# Learned estimates of DFT results (not simulated directly)

| Compound | Symmetry | System | Functional | E_form [eV] |
|---|---|---|---|---|
| Ca5Ge2N6 | C2/m, #12 | neutral Ca monovacancy (V(Ca)), Ca-rich | ML-r²SCAN | 5.2 |
| Sc2Zr3O4N2I4 | P-3m1 | neutral O vacancy, O-rich | ML-r2SCAN+rVV10 | 6.2 |
| K4CaSi2S2 | P-3m1, #164 | neutral S monovacancy (V(S)), S-rich | ML-r²SCAN | 5.1 |
| Pr2Mo3HNO9 | P2/c, #13 | neutral O monovacancy (V(O)), O-rich | ML-r2SCAN+U | 4.6 |
| Mg2Ta5Mn3FeO20 | P4mm, #99 | neutral O monovacancy (V(O)), O-rich | ML-r2SCAN+U | 4.0 |
| HfPbO4 | I41/amd, #141 | neutral O monovacancy (V(O)), O-rich | ML-r²SCAN | 1.4 |
| Ti2GeSi | Amm2 | neutral Si vacancy, Si-rich | ML-r²SCAN | 2.2 |
| Hf3Zr2Ti3N8 | P2/c | neutral N vacancy, N-rich | ML-r²SCAN | 3.1 |
| Ga2Ba | P4/mmm | neutral Ba vacancy, Ba-rich | ML-r²SCAN | 2.3 |
| tin(IV) sulfide | Pa-3, #205 | neutral Sn monovacancy (V(Sn)), Sn-rich | ML-r²SCAN | 1.6 |
| vanadium hemicarbide | Fd-3m, #227 | neutral C monovacancy (v(C)), C-rich | ML-r²SCAN | 2.9 |
| BaMo6O10 | Pnma, #62 | neutral O monovacancy (V(O)), O-rich | ML-r2SCAN+U | 4.7 |
| C7H10B2O5 | P-1, #2 | neutral O monovacancy (V(O)), O-rich | ML-r²SCAN | 4.4 |
| VTh5O8 | P-3m1, #164 | neutral O monovacancy (v(O)), O-rich | ML-r²SCAN | 6.3 |
| YV7Mo9N19 | P-31m, #162 | neutral N monovacancy (v(N)), N-rich | ML-r²SCAN | 0.9 |
| HgSnI2 | Pmmn, #59 | neutral Hg monovacancy (V(Hg)), Hg-rich | ML-r2SCAN+rVV10 | 0.5 |
| Au3Sn7 | Im-3m | neutral Sn vacancy, Sn-rich | ML-r²SCAN | 0.2 |
| BaSr2Zn6Ga2Au5 | P63mc | neutral Zn vacancy, Zn-rich | ML-r²SCAN | 0.6 |
| Cr4AlC3 | P63/mmc, #194 | neutral C monovacancy (V(C)), C-rich | ML-r²SCAN | 0.3 |
| Mg4SiTc3O12 | Pnma, #62 | neutral Si monovacancy (V(Si)), Si-rich | ML-r²SCAN | 9.0 |
| Co3Ga | P63/mmc, #194 | neutral Ga monovacancy (V(Ga)), Ga-rich | ML-r²SCAN | 1.9 |
| YSc4Se3 | I4/mmm, #139 | neutral Se monovacancy (V(Se)), Se-rich | ML-r2SCAN+rVV10 | 4.3 |
| Th3O4 | P63/m | neutral O vacancy, O-rich | ML-r2SCAN+rVV10 | 6.5 |
| Na3VGa2Cu4As2Se12 | I-42m | neutral Se vacancy, Se-rich | ML-r2SCAN+rVV10 | 1.5 |